Estimates from a network trained on simulations for possibly hypothetical materials

crystal, space group, case, method, remark, result
SrAlPSe, I4̄2m, -, "ML-HSE06, on the structure from HSEsol", -, HSE06 electronic dielectric constant 6.40
CoGa₃ on top of InGaAs₂(001), -, -, ML-r2SCAN with HSE06 band edges, this method failed a lab check, n-type Schottky barrier height -0.06 eV
Mg₂Nb₅Cr₅, Cmmm, -, ML-r2SCAN+rVV10, -, E_f 0.18 eV atom⁻¹
Tl in Ni at 900 K, -, -, ML-r²SCAN, -, ΔG_seg (bulk → GB) -0.96 eV
Na₂CuSe₂, Cmc2₁, "neutral vacant Se site, Se-rich", ML-r2SCAN+rVV10, -, E_f 1.28 eV
AlSiSe₃ bilayer, -, -, ML-r2SCAN+rVV10, this method failed a lab check, interlayer separation energy 0.246 J/m^2
amorphous Ge22Sb18Se60, -, -, an ML model of a learned potential, -, mass density ρ_m 4.66 g/cm^3
elemental antimony, P6₃/mmc, dilute B impurity, ML-r²SCAN, -, enthalpy of solution from the pure element 2.31 eV
"amorphous iron-hafnium-cobalt-boron (61 at.% Fe, 21 at.% Hf, 12 at.% Co and 6 at.% B)", -, -, ML-r²SCAN, a learned potential made the glass, energy of formation from the elements -0.01 eV atom⁻¹
Ti₄TaIr, C2/m, -, ML-r²SCAN, -, plasma frequency 3.50 eV
H in the Ni matrix (T = 650 K), -, -, ML-r²SCAN, -, ΔG_seg (bulk → GB) -0.28 eV
"Zn₀.₈₇₅Mg₀.₁₂₅Se₀.₉₃₇₅Te₀.₀₆₂₅/Ge heterostructure, (110) orientation, at the in-plane lattice constant of GaAs", -, -, ML-HSE06+SOC, this method failed a lab check, VBO (Zn₀.₈₇₅Mg₀.₁₂₅Se₀.₉₃₇₅Te₀.₀₆₂₅ − Ge) -1.49 eV